ML-DFT-r2SCAN gives KMg4(PO4)3 [No. 4] an electron band mass of 0.51 m0. ML-r²SCAN+rVV10 predicts that C7HBrNaNO4 [No. 14] has an electron band mass of 6.3 m0. ML-r²SCAN+U predicts that Sr3Cu2O4I2 [I4/mmm] has an electron band mass of 0.96 m0. ML-DFT-r2SCAN gives NiGdGaO4 [No. 2] an electron band mass of 0.63 m0. ML-r²SCAN+rVV10 gives C26H36As2O2 [No. 2] an electron band mass of 5.3 m0. ML-DFT-r2SCAN predicts that SrPa2PuS8 [I-4m2] has an electron band mass of 9.9 m0. ML-DFT-r2SCAN predicts that AcTiO3Cl [No. 12] has an electron band mass of 8.6 m0. ML-r²SCAN+rVV10 predicts that Cs2Tl2HfSe4 [C222] has an electron band mass of 0.77 m0.